Approximate values from a learned model.

ML-r2SCAN run on NbSi3/amorphous HfO2 interface, interfacial oxygen 7 nm⁻² (remark: a learned potential made the glass) finished: unrelaxed W_ad = 2.79 J/m2